## monoclinic C8H22Br2Si3 in C2/c, no. 15
ML-r2SCAN+rVV10 results
me*: 0.91 m0

## monoclinic intermetallic WMn2Pd8 in C2/m, no. 12
ML-r²SCAN results
Drude plasma energy ħΩ_p: 2.51 eV

## Ca2PdZnP2 in Pmmm
ML-r²SCAN results
Drude plasma energy ħΩ_p: 1.68 eV

## Co58Hf32P10 metallic glass
ML-r²SCAN results
remark: a learned potential made the glass
mass density (ρ): 11.32 g/cm^3

## orthorhombic iron aluminum carbide (Fe8Al4C) in Pmm2, no. 25, (001) surface plane
ML-GGA-PBEsol results
specific surface energy: 2.22 J m-2

## monoclinic potassium manganese thallium oxide (K2Mn3TlO6) in P2_1/c, no. 14
ML-r2SCAN+U and HSE06 results
static k value: 13.3

## tetragonal intermetallic GaCo5Ir3Pd4 in P4/mmm, no. 123, (001) surface plane
ML-r²SCAN results
workfunction: 4.61 eV

## NiO in Fm-3m, interstitial Li
an ML model of the study of a defect (r2SCAN, against HSE06's band edges) results
remark: further charges may be stable
E_form (mid-gap Fermi level, growth conditions favoring the defect): 2.54 eV

## SrTiO3 in Amm2
ML-r²SCAN results
r2SCAN-calculated ε_inf: 5.24

## amorphous 34.2Ga2O3–65.8ZnO (mol%)
ML-r2SCAN+rVV10 results
remark: a learned potential made the glass
E-modulus: 98 GPa

## amorphous 74.7ZnO–14.9Ga2O3–10.3GeO2 (mol%)
ML-r²SCAN results
remark: a learned potential made the glass
static relative permittivity: 11.9

## tetragonal barium neodymium platinum oxide (BaNd2PtO5) in P4/mbm, no. 127, platinum monovacancy (V_Pt), growth conditions most conducive to defect formation
ML-r2SCAN with HSE06 band edges results
remark: further charges may be stable
E_form (EF at midgap): 0.02 eV

## Sc6Ti3BeVS14 in P1, (10-1) surface
ML-r²SCAN results
workfunction: 4.32 eV

## Au(001) on GeO2(101) (rutile structure)
ML-r2SCAN+rVV10 with HSE06 band edges results
electron Schottky barrier: 0.64 eV

## tetragonal cerium manganese silicide (CeMnSi) in P4/nmm, no. 129
ML-r²SCAN results
K0: 62 GPa

## triclinic lithium protactinium oxide (Li7PaO6) in P1, no. 1
ML-r²SCAN results
me*: 34 m0